Compound; Space group; System; Theory; Remark; Result
Ge2MoN4 (0001) surface; P6_3/mmc; -; ML-r²SCAN; -; IP 5.49 eV
Hf4SiC3; P63/mmc; (10-10) surface; ML-RPBE; -; RPBE-calculated hydrogen adsorption energy ΔE_H* -0.40 eV
crystalline Mn3NbC4 on top of a-HfSiO4, with 4.5 O/nm² at the interface; -; -; ML-r²SCAN; a learned potential made the glass; ideal work of separation with unrelaxed surfaces 1.63 J m-2
hexagonal tungsten disulfide (0001) covered by chalcopyrite copper aluminum ditelluride (001); -; -; ML-r2SCAN+rVV10 with HSE06 band edges; -; valence-band edge of CuAlTe2 above that of WS2 -0.60 eV
AgBi2LiTe4; P-1; -; ML-r2SCAN+rVV10; without LO-TO splitting; highest optical phonon frequency at Γ 226 cm-1
Ge0.6As0.31S0.09 glass; -; -; ML-r2SCAN+rVV10; a learned potential made the glass; formation energy E_f 0.09 eV atom⁻¹
UAg4SbO8; C2/c; -; ML-r²SCAN; -; electron effective mass 11.6 m₀
fcc gold(100) on a hexagonal Ta4AlC3(0001) substrate; -; -; ML-r2SCAN+rVV10; this method failed a lab check; work of separation 4.14 J m-2
Se0.43Y0.25As0.23Te0.09 glass; -; -; ML-r²SCAN; a learned potential made the glass; zero-frequency dielectric constant 18.8
OsTi2 (023) surface; Cmcm; -; ML-r2SCAN+rVV10; -; specific surface energy 2.82 J m-2
CaMgO6PbW; Pc; -; ML-r2SCAN+rVV10; -; rigidity modulus 73 GPa
AuNi3Zn4; I4/mmm; -; ML-r²SCAN; -; room-temperature resistivity 5.3 μΩ·cm